Formula; Symmetry; Case; Theory; Remark; Result
CuInO(PO4); Pnma; -; ML-r²SCAN; -; hole eff. mass 6.9 m₀
(112̄8)-oriented intermetallic Fe₃MgPb₈ surface; P6/mmm, no. 191; -; ML-r²SCAN; -; surface energy 0.42 J/m2
vanadium silver boride V₂Ag₆B; R3̄m, no. 166; -; ML-r²SCAN; -; estimated energy gap 0.00 eV
sodium silver zirconium chloride Na₂AgZrCl₈; P1̄, no. 2; -; ML-r²SCAN+rVV10; -; hole eff. mass 6.7 m₀
intermetallic ScPd₅Al₂; I4/mmm, no. 139; -; ML-r²SCAN; -; formation enthalpy -0.92 eV per atom
(1 0 2)-oriented intermetallic La₂MgNi surface; P4/mmm, no. 123; -; ML-r²SCAN; -; work function φ 2.91 eV
intermetallic Y₆Mg₂₃Ru; Fm3̄m, no. 225; -; ML-r²SCAN; -; B_0 43.7 GPa
orthorhombic Ta₃N₅(001)/orthorhombic BaZnF₄(110) heterojunction, coincidence cell 2; -; -; ML-r²SCAN+rVV10 with HSE06 band edges; -; ΔE_v (Ta₃N₅ relative to BaZnF₄) 3.35 eV
Bi(0001) on Pd-ended PdCoO2(0001) (delafossite structure); -; -; ML-r²SCAN+rVV10; this method failed a lab check; separation work 2.54 J/m2
francium mercury oxide Fr₂HgO₂; R3̄m, no. 166; (011̄8) slab, from the bulk band edges; ML-HSE; -; IP 4.18 eV
(112̄0)-oriented intermetallic WGa surface; P6̄m2, no. 187; -; ML-r²SCAN; -; work function φ 4.52 eV
melt-quenched amorphous Sr₀.₄₈Si₀.₃₇La₀.₀₈Mg₀.₀₇Ox; -; -; ML-r²SCAN; a learned potential made the glass; estimated electronic gap counting tail states 4.12 eV